Task: estimate the ML-r2SCAN meta-GGA result for zinc pyrovanadate (C2/m).
Answer: electron polaron binding energy 237 meV

Task: estimate the ML-r2SCAN+rVV10 and r2SCAN result for germanium ditelluride (Fdd2).
Answer: electron polaron binding energy 11 meV

Q: What does ML-r2SCAN+rVV10 and r2SCAN give for AgP (P2<sub>1</sub>2<sub>1</sub>2<sub>1</sub>)?
A: The electron polaron binding energy is 6 meV.

Task: estimate the ML-r2SCAN+rVV10 and r2SCAN result for Cs<sub>2</sub>GeS<sub>3</sub> (C2/m).
Answer: electron polaron binding energy 85 meV

Q: What does ML-r2SCAN+rVV10 and r2SCAN give for Ba<sub>5</sub>Ca<sub>3</sub>Se<sub>8</sub> (R-3m)?
A: The electron polaron binding energy is 50 meV.

Q: What does ML-r2SCAN meta-GGA give for K<sub>2</sub>LiPO<sub>4</sub> (Cmc2<sub>1</sub>)?
A: The electron polaron binding energy is 173 meV.

Task: estimate the ML-r2SCAN+U+rVV10 and r2SCAN+U result for Fr<sub>4</sub>RuO<sub>4</sub> (I4/m).
Answer: electron polaron binding energy 158 meV

Q: What does ML-r2SCAN meta-GGA give for AuFe<sub>2</sub>SbO<sub>8</sub> (C2/c)?
A: The electron polaron binding energy is 91 meV.